crystal; space group; functional; Pugh's ductility index (B/G)
LiZr₂(AsO₄)₃; R-3c; ML-r²SCAN; 1.99